Estimates for ideal, clean interfaces

estimated r²SCAN+rVV10 predicts that Cu(001) on a ζ-Fe2N-structured W2C(101) substrate (remark: this method has passed no lab check, and failed one on pairs that react) has a W_sep of 3.43 J/m2.